{"formula": "Co5Ga(31-2) surface", "sg": "C2/m", "xc": "ML-r²SCAN", "γ_surf [J/m2]": 2.02}
{"formula": "Fe(110) on an YVO4(100) substrate", "xc": "ML-r2SCAN+rVV10 with HSE06 band edges", "φ_Bn [eV]": 0.40}
{"formula": "Ba4Ca4ZnSi6O19", "sg": "P1", "xc": "ML-r²SCAN", "total (electronic + ionic) dielectric constant": 11.8}
{"formula": "ScIn3S6", "sg": "P21/m", "case": "(30-1) surface", "xc": "ML-r²SCAN", "E_vac − E_VBM [eV]": 6.37}
{"formula": "PtSb/4H-SiC(0001) metal-semiconductor junction", "xc": "ML-r2SCAN with HSE06 band edges", "remark": "this method failed a lab check", "φ_Bn [eV]": 1.59}
{"formula": "Tl(0001) on a TaB(101) substrate", "xc": "ML-r2SCAN+rVV10", "remark": "this method failed a lab check", "interfacial work of separation [J/m2]": 1.71}
{"formula": "ZnGa2O4(111)/VS4(11-1) stack", "xc": "ML-r2SCAN+rVV10 with HSE06 band edges", "valence-band offset (film minus the substrate) [eV]": -1.53}
{"formula": "Pd4PtAu3", "sg": "I4/mmm", "xc": "ML-r²SCAN", "bulk modulus K [GPa]": 182}
{"formula": "CaSnO3/La0.5Y0.5Al0.25Lu0.75O3 grown on NaTa0.5Sb0.5O3(001)", "xc": "an ML model of a dielectric-dependent hybrid with spin–orbit coupling", "remark": "this method failed a lab check", "conduction-band offset (second layer minus the first layer) [eV]": 2.59}
{"formula": "AuGa2 on InAlP2(001)", "xc": "ML-r²SCAN", "specific interfacial energy [J/m2]": 0.55}
{"formula": "C8H10Cl2O4Pb2", "sg": "P21/c", "xc": "ML-HSE06", "predicted electronic band gap [eV]": 4.73}
{"formula": "monolayer α-In2Se3 (tetrahedral In down) on CoSi2(110)", "xc": "ML-r2SCAN+rVV10 with HSE06 band edges", "remark": "this method failed a lab check", "φ_Bn [eV]": 0.42}
{"formula": "TiCuSiAs", "sg": "P4/nmm", "xc": "ML-r²SCAN", "Drude plasma energy ħΩ_p [eV]": 3.00}
{"formula": "crystalline MoC in contact with a-Al2O3, with 4.5 O/nm² at the interface", "xc": "ML-r²SCAN", "remark": "a learned potential made the glass; this method failed a lab check", "gate electrode EWF [eV]": 4.53}
{"formula": "Rb2KPuOF5", "sg": "I4mm", "xc": "ML-r²SCAN", "heat of formation [eV atom⁻¹]": -3.28}
{"formula": "KNa3Ga4Te8", "sg": "Cc", "xc": "ML-r2SCAN+rVV10", "hole effective mass [mₑ]": 0.85}
{"formula": "YFePa2O8", "sg": "P-1", "xc": "ML-r2SCAN+U and HSE06", "ε_inf": 4.90}
{"formula": "PtGe/AlGaN2(000-1) metal-semiconductor junction", "xc": "ML-r²SCAN", "specific interfacial energy [J/m2]": 1.82}
{"formula": "Np2Ti6SN4O8", "sg": "Cm", "xc": "ML-HSE06", "predicted electronic band gap [eV]": 0.80}
{"formula": "ZnCdTe2", "sg": "P3m1", "case": "substitutional Li on the Zn site", "xc": "ML-DD-RSH-CAM", "remark": "further charges may be stable", "(0/−) defect level above the top of the valence band [eV]": 0.06}
{"formula": "BiGaTe3(101) surface", "sg": "Cc", "xc": "ML-r²SCAN", "E_vac − E_VBM [eV]": 5.23}
{"formula": "BaAg6Mg4", "sg": "P-6", "xc": "ML-r²SCAN", "Drude plasma energy ħΩ_p [eV]": 4.66}
{"formula": "In0.25Ga0.75As0.3125P0.6875/In0.3125Al0.3125Ga0.375P0.875Sb0.125 grown on Ge(110)", "xc": "ML-HSE06 with spin–orbit coupling", "remark": "this method failed a lab check", "valence-band offset (first layer minus the second layer) [eV]": -0.01}
{"formula": "C7H14CdN2O11P2", "sg": "P-1", "xc": "ML-r2SCAN+rVV10", "CBM effective mass [mₑ]": 10.9}
{"formula": "MgNbF6", "sg": "C2/m", "case": "(001) surface, from the bulk band edges", "xc": "ML-HSE06", "E_vac − E_VBM [eV]": 6.40}
{"formula": "DyTi2B4", "sg": "I4/mmm", "xc": "ML-r²SCAN", "Drude plasma energy ħΩ_p [eV]": 3.57}
{"formula": "Cd2Ge2As3P(10-1) surface", "sg": "C2", "xc": "ML-r2SCAN+rVV10", "E_vac − E_VBM [eV]": 5.25}
{"formula": "RuB2/Si(100) metal-semiconductor junction, with segregated Sr", "xc": "ML-r2SCAN with HSE06 band edges", "remark": "this method failed a lab check", "φ_Bn [eV]": 0.32}
{"formula": "amorphous Hf74Ga26 oxide", "xc": "ML-r2SCAN with HSE06's shift", "remark": "a learned potential made the glass; this method failed a lab check", "predicted Tauc bandgap E_g [eV]": 5.27}
{"formula": "MnFeSn", "sg": "P4/nmm", "case": "Mn migration by the vacancy mechanism, path: the easiest", "xc": "ML-r2SCAN on a learned potential's paths", "E_mig [eV]": 0.88}
{"formula": "Pd(001) on a rutile-type GeO2(101) substrate", "xc": "ML-r2SCAN+rVV10 with HSE06 band edges", "φ_Bn [eV]": 1.02}
{"formula": "Tb2Ni2Sn", "sg": "P4/mbm", "case": "(310) surface", "xc": "ML-r²SCAN", "γ_surf [J/m2]": 1.26}